Output of a DFT surrogate for real and hypothetical materials (not calculations).

ML-r²SCAN+U predicts that trigonal Sr<sub>4</sub>Fe<sub>2</sub>RuRhO<sub>12</sub> (P312, no. 149) has a luminous transmittance T<sub>lum</sub> for a 10 nm thin film of 60.9 %.